- monoclinic ZnNiP<sub>2</sub>S<sub>6</sub> (space group No. 4): ML-r2SCAN+rVV10 predicted slope of the minimum direct gap vs. ln(V/V<sub>0</sub>) 0.80 eV
- monoclinic arsenic mononitride (space group No. 8): ML-r2SCAN+rVV10 predicted slope of the minimum direct gap vs. ln(V/V<sub>0</sub>) -0.34 eV
- monoclinic C<sub>14</sub>H<sub>14</sub>BeN<sub>10</sub> (space group No. 14): ML-r2SCAN+rVV10 predicted slope of the minimum direct gap vs. ln(V/V<sub>0</sub>) 0.73 eV
- tetragonal Te<sub>5</sub>H<sub>4</sub>PbO<sub>4</sub> (space group No. 92): ML-r2SCAN+rVV10 predicted slope of the minimum direct gap vs. ln(V/V<sub>0</sub>) 2.15 eV
- monoclinic CuGa<sub>3</sub>O<sub>5</sub> (space group No. 12): ML-r2SCAN+U predicted slope of the minimum direct gap vs. ln(V/V<sub>0</sub>) -5.32 eV
- orthorhombic CaAu<sub>2</sub>SiSe<sub>4</sub> (space group No. 23): ML-r2SCAN+rVV10 predicted slope of the minimum direct gap vs. ln(V/V<sub>0</sub>) 5.75 eV
- monoclinic Ge<sub>7</sub>OsPtPbO<sub>20</sub> (space group No. 14): ML-r2SCAN predicted slope of the minimum direct gap vs. ln(V/V<sub>0</sub>) -2.46 eV
- triclinic S<sub>8</sub>H<sub>9</sub>BrF<sub>3</sub>NTe (space group No. 1): ML-r2SCAN+rVV10 predicted slope of the minimum direct gap vs. ln(V/V<sub>0</sub>) 0.61 eV
- trigonal Sr<sub>3</sub>Al<sub>2</sub>WO<sub>9</sub> (space group No. 164): ML-r2SCAN predicted slope of the minimum direct gap vs. ln(V/V<sub>0</sub>) 1.17 eV
- monoclinic PrInCu<sub>2</sub>Se<sub>3</sub>S (space group No. 7): ML-r2SCAN (remark: 4f levels left out) predicted slope of the minimum direct gap vs. ln(V/V<sub>0</sub>) -3.24 eV
- CaSrY4O8 (space group Pmc21): ML-r2SCAN predicted slope of the minimum direct gap vs. ln(V/V<sub>0</sub>) 0.58 eV
- BaGeOS (space group Pbcm): ML-r2SCAN predicted slope of the minimum direct gap vs. ln(V/V<sub>0</sub>) 0.70 eV
- trigonal BiInTeSe<sub>6</sub> (space group No. 163): ML-r2SCAN predicted slope of the minimum direct gap vs. ln(V/V<sub>0</sub>) 1.79 eV
- monoclinic Zn<sub>2</sub>K<sub>4</sub>Na<sub>2</sub>F<sub>2</sub>O<sub>6</sub>S<sub>2</sub> (space group No. 14): ML-r2SCAN+rVV10 predicted slope of the minimum direct gap vs. ln(V/V<sub>0</sub>) -3.60 eV
- orthorhombic CdC<sub>10</sub>S<sub>2</sub>H<sub>8</sub>Br<sub>2</sub> (space group No. 65): ML-r2SCAN+rVV10 predicted slope of the minimum direct gap vs. ln(V/V<sub>0</sub>) 1.18 eV
- MgMoWO6 (space group P21212): ML-r2SCAN+rVV10 predicted slope of the minimum direct gap vs. ln(V/V<sub>0</sub>) 0.87 eV
- BaNi(PO4)2 (space group P-3): ML-r2SCAN+U predicted slope of the minimum direct gap vs. ln(V/V<sub>0</sub>) -1.55 eV
- Sm3FeYS7 (space group P21/c): ML-r2SCAN (remark: 4f levels left out) predicted slope of the minimum direct gap vs. ln(V/V<sub>0</sub>) 1.02 eV
- orthorhombic Na<sub>9</sub>Ga<sub>6</sub>B<sub>3</sub>Sb<sub>8</sub>As<sub>4</sub> (space group No. 62): ML-r2SCAN predicted slope of the minimum direct gap vs. ln(V/V<sub>0</sub>) -1.15 eV
- Ni7(TeO3)6H2 (space group Cm): ML-r2SCAN+U predicted slope of the minimum direct gap vs. ln(V/V<sub>0</sub>) 1.95 eV
- Lu2Mo2O7 (space group I41/a): ML-r2SCAN+U predicted slope of the minimum direct gap vs. ln(V/V<sub>0</sub>) 1.49 eV
- C11H20Y2O3 (space group P1): ML-r2SCAN+rVV10 predicted slope of the minimum direct gap vs. ln(V/V<sub>0</sub>) -0.09 eV
- triclinic BaCr<sub>7</sub>Ti<sub>6</sub>O<sub>24</sub> (space group No. 1): ML-r2SCAN predicted slope of the minimum direct gap vs. ln(V/V<sub>0</sub>) 0.81 eV
- Zn2SnZrAs4 (space group No. 82): ML-r2SCAN predicted slope of the minimum direct gap vs. ln(V/V<sub>0</sub>) -1.65 eV